Surrogate-model predictions

ML-predicted hybrid DFT (HSE06) predicts that tin replacing carbon neighboring oxygen replacing carbon in 4H-SiC (remark: shallow levels aren't counted) has a transition level ε(+2/0) measured from the VBM of 1.84 eV.